Estimated by a model fitted to DFT

Formula & Theory & Work of separation [J/m²] \\
\hline
cubic NbC (100)/cubic YSe (100) stack & estimated r2SCAN+rVV10 & 1.33 \\
tetragonal SnO2 (100)/cubic Li2Te (111) stack & estimated r2SCAN+rVV10 & 0.74 \\